melt-quenched amorphous Zr$_{0.7}$Y$_{0.19}$Si$_{0.11}$O$_{1.385}$N$_{0.346}$ by ML-r2SCAN+rVV10 (remark: a learned potential made the glass) → tensile modulus 133 GPa
Ca$_2$GeAl [Cmcm, orthorhombic], (131) slab by ML-RPBE → ΔE_H (RPBE) -0.51 eV
bilayer of HfTiTe$_4$ by ML-r2SCAN+rVV10 (remark: this method failed a lab check) → separation work 0.338 J/m2
RuBa$_4$O$_4$F$_6$ [P$\bar{1}$, triclinic] by ML-r2SCAN+rVV10 → electron band mass 16.4 m0
Ni4InAl [Pmn21], (120) surface by ML-RPBE → ΔE_H (RPBE) -0.58 eV
beryllium tungsten oxide Be$_3$W$_2$O$_9$ [P2$_1$/m, monoclinic] by ML-HSE06 hybrid DFT → enthalpy of formation -2.37 eV atom⁻¹
strontium calcium erbium oxide Sr$_2$CaEr$_2$O$_6$ [I4/mmm, tetragonal] by ML-r2SCAN meta-GGA → static relative permittivity 26.1
Hg8Zn7VO16 [C2/m] by ML-r2SCAN meta-GGA → estimated band gap E$_g$ 0.00 eV
aluminum carbide AlC [P$\bar{3}$, trigonal], (10$\bar{1}$0) slab by ML-r2SCAN+rVV10 → surface energy 1.79 J/m2
In$_{0.1875}$Al$_{0.625}$Ga$_{0.1875}$As/AlAs heterojunction, coherently strained to (001)-oriented GaAs by ML-HSE06 + spin-orbit coupling (remark: this method failed a lab check) → conduction band offset of AlAs with respect to In$_{0.1875}$Al$_{0.625}$Ga$_{0.1875}$As -0.17 eV
Ga9Cu2AsHI11 [P4/mmm] by ML-r2SCAN+rVV10 → shear modulus 13.6 GPa
melt-quenched amorphous (SiO$_2$)$_{0.461}$(HfO$_2$)$_{0.416}$(La$_2$O$_3$)$_{0.124}$ by ML-r2SCAN+rVV10 (remark: a learned potential made the glass) → formation energy -3.43 eV atom⁻¹
CaH2 [Pnma] by ML-r2SCAN meta-GGA → static relative permittivity 10.7
CuMn on amorphous ZrO2 by ML-r2SCAN meta-GGA (remark: a learned potential made the glass; this method failed a lab check) → effective work function of the metal on the dielectric 4.08 eV
hafnium zirconium tantalum nitride Hf$_3$Zr$_9$TaN$_7$ [R$\bar{3}$m, rhombohedral] by ML-r2SCAN meta-GGA → mean linear CTE at 300 K 6.1 ppm/°C
magnesium manganese aluminum sulfide Mg$_2$Mn$_3$AlS$_8$ [C2/m, monoclinic], (10$\bar{1}$) slab by ML-r2SCAN meta-GGA → surface energy 0.51 J/m2
Zr$_5$Si$_3$Sb [P6$_3$/mcm, hexagonal], (10$\bar{1}$0) slab by ML-GGA-PBEsol → workfunction 4.39 eV
cubic perovskite KPaO$_3$ by ML-r2SCAN meta-GGA → shear modulus 67 GPa
indium aluminum telluride InAlTe$_3$ [P2$_1$/c, monoclinic] by ML-r2SCAN meta-GGA → electron band mass 0.61 m0
a-Fe$_{81}$Si$_6$B$_5$P$_8$ (at.%) by ML-r2SCAN meta-GGA (remark: a learned potential made the glass) → formation energy -0.03 eV atom⁻¹
Ta-Ni-Rh-Tc compound Ta$_4$Ni$_2$Rh$_7$Tc$_7$ [P4/mmm, tetragonal] by ML-r2SCAN meta-GGA → enthalpy of formation -0.38 eV atom⁻¹
In$_3$Ti/HfO$_2$ gate stack by ML-r2SCAN meta-GGA (remark: a learned potential made the glass; this method failed a lab check) → effective work function of the metal on the dielectric 3.87 eV
F-43m GaP(100) on F-43m NbRuSb(110) by ML-r2SCAN+rVV10 with HSE06 band edges → valence band offset of GaP with respect to NbRuSb -0.26 eV
BaGe6 on Si(110), with segregated Se by ML-r2SCAN with HSE06 band edges (remark: this method failed a lab check) → Φ$_{Bn}$ 0.57 eV
barium magnesium ruthenium oxide Ba$_2$Mg$_2$RuO$_2$ [I4/mmm, tetragonal], (103) slab by ML-r2SCAN+rVV10 → surface energy 0.74 J/m2
silver nickel aluminum selenide AgNi$_2$AlSe$_4$ [P3$_2$21, trigonal] by ML-r2SCAN and r2SCAN+rVV10 → ε$_{inf}$ 12.1
strontium rhodium antimonide SrRhSb [P2$_1$3, cubic] by ML-r2SCAN+rVV10 → enthalpy of formation -0.83 eV atom⁻¹
melt-quenched amorphous Si$_{0.63}$Ca$_{0.37}$O$_{1.397}$N$_{0.155}$ by ML-r2SCAN+rVV10 (remark: a learned potential made the glass) → gravimetric density 2.73 g cm⁻³
melt-quenched amorphous As$_{30}$Sb$_5$Se$_{59}$S$_6$ (at.%) by an ML model of a learned potential → specific mass 4.26 g cm⁻³
BaYZnInPt [I4/mmm] by ML-r2SCAN meta-GGA → plasma energy 3.50 eV
C$_2$H$_8$MgCl$_2$N$_4$S$_2$ [Pmn2$_1$, orthorhombic] by ML-r2SCAN+rVV10 → estimated band gap E$_g$ 4.44 eV
La-Y-Al-Ag compound La$_3$Y$_3$Al$_4$Ag$_2$ [P6$_3$mc, hexagonal] by ML-r2SCAN meta-GGA → plasma energy 1.60 eV